ZnS0.25Se0.4375Te0.3125/Al0.375Ga0.625As on AlAs0.875Sb0.125(001) | ML-HSE06 + spin-orbit coupling (remark: this method failed a lab check) | VBM of ZnS0.25Se0.4375Te0.3125 relative to Al0.375Ga0.625As: -0.36 eV
Pd(111) in contact with SrO-terminated SrTiO3(001) | ML-r2SCAN+rVV10 with HSE06 band edges | ΦBn: 1.75 eV
BiSiO3 (I41/a), neutral O vacancy, O-rich | ML-r2SCAN meta-GGA | formation energy E_f: 4.58 eV
Mo6VO8(100) (P1, triclinic) | ML-RPBE | RPBE adsorption energy of N: -0.42 eV
PtCa2O4 (Pbam, orthorhombic), native platinum interstitial (Pt_i) | ML-r2SCAN with HSE06 band edges (remark: further charges may be stable) | (+/0) level relative to the valence band maximum: 1.53 eV
UMnCl6 (P-31c, trigonal) | ML-r2SCAN+U+rVV10 | conduction-band effective mass: 14.5 mₑ
CuLiCs2Te2 (Ibam, orthorhombic) | ML-r2SCAN+rVV10 | static k value: 9.1
F-43m NbFeSb(100)/F-43m BeS(110) interface | ML-r2SCAN+rVV10 with HSE06 band edges | VBM of NbFeSb relative to BeS: 1.89 eV